Surrogate-model predictions

With ML-r2SCAN+rVV10, we obtain for Fm-3m Fe3Al(100) on Cmcm NiB(010) a work of separation of 4.35 J/m². With ML-r2SCAN+rVV10, we obtain for Cu3Au(111) on Mo2C(110) (ζ-Fe2N structure) (remark: this method has passed no lab check, and failed one on pairs that react) a work of separation of 3.27 J/m². With ML-r2SCAN+rVV10, we obtain for the cubic VTc(100)/tetragonal AgInSe2(110) interface (remark: this method failed a lab check: work of separation) a work of separation of 2.66 J/m². With ML-r2SCAN+rVV10, we obtain for Pm-3m SrHg(110) on P63/mmc MoS2(0001) (remark: this method failed a lab check: work of separation) a work of separation of 1.02 J/m². With ML-r2SCAN+rVV10, we obtain for Pnnm FeAs2(101) on Fm-3m LaP(100) a work of separation of 1.69 J/m². Calculations on the hexagonal WN(10-10)/cubic V3Si(110) interface with ML-r2SCAN+rVV10 yield a work of separation of 3.83 J/m². With ML-r2SCAN+rVV10, we obtain for the tetragonal K2PtCl4(111)/orthorhombic LaAsTe(001) interface a work of separation of 0.61 J/m². With ML-r2SCAN+rVV10, we obtain for the cubic Cr(110)/orthorhombic Ag5SbS4(110) interface (remark: this method failed a lab check: work of separation) a work of separation of 2.47 J/m². Calculations on the TiSi2(010) [Cmcm]/tetragonal Mo5Si3(110) interface with ML-r2SCAN+rVV10 yield a work of separation of 4.01 J/m². With ML-r2SCAN+rVV10, we obtain for the tetragonal Ta2Ni(110)/monoclinic CuAl(10-1) interface a work of separation of 4.76 J/m². With ML-r2SCAN+rVV10, we obtain for the tetragonal Pt3Ge(101)/orthorhombic LaGaO3(110) interface (remark: this method failed a lab check: work of separation) a work of separation of 1.24 J/m². With ML-r2SCAN+rVV10, we obtain for the orthorhombic GeSe(100)/tetragonal InPS4(100) interface a work of separation of 0.23 J/m². Calculations on the cubic Fe3O4(110)/cubic Cu3NbSe4(110) interface with ML-r2SCAN+rVV10 (remark: this method failed a lab check: work of separation) yield a work of separation of 1.28 J/m². Calculations on Pm-3m Pd3Sn(111) on Pm-3m ScPd3(111) with ML-r2SCAN+rVV10 yield a work of separation of 3.53 J/m². With ML-r2SCAN+rVV10, we obtain for Rh(001) on BaO-ended BaSnO3(001) (cubic perovskite structure) (remark: this method failed a lab check: a work of adhesion's change between two substrates) a work of separation of 1.05 J/m². With ML-r2SCAN+rVV10, we obtain for the hexagonal WB2(0001)/orthorhombic ZrGeTe4(010) interface (remark: this method failed a lab check: work of separation) a work of separation of 2.14 J/m².